Estimates for ideal, clean interfaces

[surrogate r2SCAN+rVV10] Pb(111)/ZnAl2O4(001) (remark: this method failed a lab check: a work of adhesion's change between two substrates): separation work = 0.45 J m⁻²
[surrogate r2SCAN+rVV10] film of Fe2B(001) [I4/mcm] on Ca4As2O(001) [I4/mmm] (remark: this method failed a lab check: work of separation): ideal work of separation (W_sep) = 1.52 J m⁻²